Surrogate-model predictions

ML-predicted HSE06 gives a pair made of Y incorporated on the Hf sublattice and Lu incorporated on the Hf sublattice in hafnium(IV) oxide (HfO2) (space group Pca2_1) (remark: shallow levels aren't counted) an E(2+/+) - E_VBM of 0.39 eV.